Rough figures, taken from calculations and perturbed at random

Formula	Symmetry	System	Theory	Remark	Result
alpha-Al2O3	R-3c	zinc on the aluminum site adjacent to carbon on the oxygen site (ZnAl–CO)	approximate hybrid DFT (HSE06)	-	charge-state transition level (+/2+) referenced to the VBM 2.54 eV
HfO2	Pca21	strontium on the hafnium site adjacent to nitrogen on the oxygen site (SrHf–NO)	approximate hybrid DFT (HSE06)	the host may rearrange around N_O–Sr_Hf(+5); N_O–Sr_Hf(+5) may not be converged; the host may rearrange around N_O–Sr_Hf(+3)	charge-state transition level (3+/5+) referenced to the VBM 1.21 eV